A fitted model's guesses for known or invented materials

We ran ML-r²SCAN+rVV10 with HSE06 band edges on Fe(110) on LiF(001) (rock salt type) and found that its n-type barrier height is 5.75 eV.

When amorphous As88La12 oxynitride with 9% N is calculated with an ML model of a learned potential, the density is 4.11 g/cm3.